BaZn7O8 in P3m1 / ML-r²SCAN / average lattice thermal conductivity κ<sub>L</sub> at 300 K without isotope scattering (Boltzmann transport equation, r2SCAN) 6 W/(m K)
CuCoAlO4 in Imma, at 300 K / ML-r2SCAN+U / isotopically pure κ<sub>ph</sub> 31 W/(m K)